Machine-learning estimates, not calculations

When the As-Y pair (AsO–YAl) in alpha-Al₂O₃ is calculated with surrogate HSE06, the binding energy (positive if they attract) (between neutral defects) is 0.27 eV.
We ran estimated HSE06 on the Se-N pair (Se_O–Nᵢ) in zircon (ZrSiO₄) and found that its binding energy (positive if they attract) (Se_O(0) + N_i(+1) → Se_O–N_i(+1)) is 0.61 eV.
When the Hf-Na pair (HfGe–NaGe) in rutile GeO₂ in P4₂/mnm, no. 136 is calculated with ML-HSE06, the binding energy (positive if they attract) (Hf_Ge(0) + Na_Ge(-2) → Hf_Ge–Na_Ge(-2)) is 0.31 eV.
When the La-Co pair (La_Ga–Coᵢ) in monoclinic Ga₂O₃ is calculated with estimated HSE06, the binding energy (positive if they attract) (La_Ga(0) + Co_i(+2) → La_Ga–Co_i(+2)) is 0.02 eV.
We ran ML-estimated HSE06 on the F-Sc pair (FAs–ScGa) in ZB GaAs and found that its binding energy (positive if they attract) (between neutral defects) is 0.91 eV.
We ran ML-predicted HSE06 on Y on Si's site next to interstitial F in alpha-quartz SiO2 in P3221 and found that its binding energy (positive if they attract) (Y_Si(0) + F_i(0) → Y_Si–F_i(0)) is 1.78 eV.
When the Sn-F pair (Sn_Ge–Fᵢ) in diamond-cubic Ge in Fd-3m, no. 227 is calculated with ML-predicted HSE06, the binding energy (positive if they attract) (Fermi level at the conduction band's bottom) is -0.01 eV.
We ran ML-HSE06 on the Ca-Te pair (CaBe–TeO) in α-BeO and found that its binding energy (positive if they attract) (Ca_Be(0) + Te_O(0) → Ca_Be–Te_O(0)) is 0.7 eV.
We ran estimated HSE06 on the Sb-Si pair (SbSn–SiSn) in cassiterite (SnO₂) and found that its binding energy (positive if they attract) (Sb_Sn(+1) + Si_Sn(0) → Sb_Sn–Si_Sn(+1)) is 0.11 eV.
When interstitial Mn next to interstitial O in HfO2 in Pca21 is calculated with surrogate HSE06, the binding energy (positive if they attract) (Mn_i(-1) + O_i(-2) → Mn_i–O_i(-3)) is 0.19 eV.
When the Ga-Li pair (GaO–LiTi) in rutile TiO₂ is calculated with estimated HSE06, the binding energy (positive if they attract) (Ga_O(-1) + Li_Ti(-3) → Ga_O–Li_Ti(-4)) is 0.01 eV.
When the C-La pair (CSi–LaC) in 4H-SiC in P6₃mc, no. 186 is calculated with surrogate HSE06, the binding energy (positive if they attract) (C_Si(0) + La_C(+2) → C_Si–La_C(+2)) is 2.73 eV.
We ran surrogate HSE06 on Sr on Zr's site next to interstitial Mn in monoclinic ZrO2 in P21/c and found that its binding energy (positive if they attract) (Sr_Zr(0) + Mn_i(+4) → Sr_Zr–Mn_i(+4)) is 0.3 eV.
We ran estimated HSE06 on Ca on In's site next to N on O's site in bixbyite In2O3 in Ia-3 and found that its binding energy (positive if they attract) (Ca_In(-1) + N_O(+3) → Ca_In–N_O(+2)) is 1.87 eV.
We ran ML-predicted HSE06 on the B-vacancy pair (BC–VC) in C in Fd-3m, no. 227 and found that its binding energy (positive if they attract) (B_C(-1) + v_C(-1) → B_C–v_C(-2)) is 1.28 eV.
We ran ML-predicted HSE06 on the F-La pair (FS–LaMo) in molybdenite (MoS₂) in P6₃/mmc, no. 194 and found that its binding energy (positive if they attract) (between neutral defects) is 1.93 eV.
We ran ML-HSE06 on the Sc-Sn pair (ScZn–SnZn) in ZnGaInO₄ in P2/m, no. 10 (an ordered alloy) and found that its binding energy (positive if they attract) (Sc_Zn(+1) + Sn_Zn(+2) → Sc_Zn–Sn_Zn(+3)) is -0.56 eV.
When the Zn-Fe pair (Zn_Ga–Feᵢ) in zinc-blende GaP in F-43m, no. 216 is calculated with ML-estimated HSE06, the binding energy (positive if they attract) (Zn_Ga(-1) + Fe_i(0) → Zn_Ga–Fe_i(-1)) is 0.12 eV.
We ran surrogate HSE06 on the Sc-Zn pair (ScSn–ZnSn) in tetragonal SnO and found that its binding energy (positive if they attract) (Fermi level at the valence band's top) is 0.17 eV.
We ran estimated HSE06 on the Lu-Be pair (Lu_Ga–Beᵢ) in wurtzite GaN and found that its binding energy (positive if they attract) (Fermi level at the conduction band's bottom) is 0.36 eV.
When the Na-Sr pair (NaLa–SrLa) in A-type La₂O₃ is calculated with ML-estimated HSE06, the binding energy (positive if they attract) (Na_La(0) + Sr_La(-1) → Na_La–Sr_La(-1)) is 0.39 eV.
We ran ML-HSE06 on the Ge-Ta pair (GeCd–TaCd) in zinc-blende CdTe and found that its binding energy (positive if they attract) (between neutral defects) is 0.18 eV.
When the C-Si pair (CO–SiZr) in ZrHfO₄ in Pc, no. 7 (an ordered alloy) is calculated with estimated HSE06, the binding energy (positive if they attract) (Fermi level at mid-gap) is 2.94 eV.
When the Sc-Zr pair (ScSi–ZrSi) in zircon-type HfSiO₄ is calculated with ML-HSE06, the binding energy (positive if they attract) (Sc_Si(-1) + Zr_Si(-1) → Sc_Si–Zr_Si(-2)) is -0.23 eV.
We ran ML-estimated HSE06 on the Ti-C pair (Ti_Al–Cᵢ) in 2H-AlN and found that its binding energy (positive if they attract) (Fermi level at mid-gap) is 0.9 eV.
When the O-Cu pair (O_As–Cuᵢ) in B3 AlAs is calculated with surrogate HSE06, the binding energy (positive if they attract) (O_As(+1) + Cu_i(+1) → O_As–Cu_i(+2)) is -0.08 eV.
When the Cl-O pair (ClP–OP) in zinc-blende InP in F-43m, no. 216 is calculated with estimated HSE06, the binding energy (positive if they attract) (Cl_P(+1) + O_P(0) → Cl_P–O_P(+1)) is 0.67 eV.
We ran ML-estimated HSE06 on the Ga-Cl pair (Ga_O–Clᵢ) in sinoite (Si₂N₂O) and found that its binding energy (positive if they attract) (Ga_O(+1) + Cl_i(+1) → Ga_O–Cl_i(+2)) is 1.76 eV.
We ran surrogate HSE06 on the S-N pair (S_Se–Nᵢ) in 2H-WSe₂ and found that its binding energy (positive if they attract) (S_Se(0) + N_i(-1) → S_Se–N_i(-1)) is 0.29 eV.